{"compound": "Bi (0001) on NbC (110)", "method": "ML-r2SCAN+rVV10", "remark": "this method failed a lab check", "W_sep [J/m²]": 1.53}
{"compound": "tetragonal Ga2Zn", "space_group": "I4/mmm, No. 139", "method": "ML-r²SCAN", "resistivity ρ at 300 K [μΩ·cm]": 8.7}